Predictions of a model fitted to DFT for known or invented materials (not first-principles results):

We ran ML-r²SCAN+U shifted to the HSE06 gap on Sr$_2$MnZrO$_6$ (Fm$\bar{3}$m) and found that its estimated onset above band gap is 0.490 eV.
We ran ML-r2SCAN on the (011) surface of Ca(N3)2 (Fddd) and found that its filled surface states above valence top is 0.286 eV.
We ran ML-r2SCAN on Y$_2$Ga$_5$Ni$_9$Au$_6$ (C2/m) and found that its reflectance (650 nm) is 60.4 %.
We ran ML-r²SCAN with HSE06 band edges on the In self-interstitial in InN (P4$_2$/mnm) (in the growth environment that most promotes this defect) (remark: further charges may be stable) and found that its formation energy with Fermi level at valence band top (charge 0) is 2.94 eV.